crystal, symmetry, case, functional, κ_L (isotopically pure) [W/(m K)]
MoIn2O6, "P42/mnm, no. 136", at 300 K, ML-DFT (r2SCAN), 7.6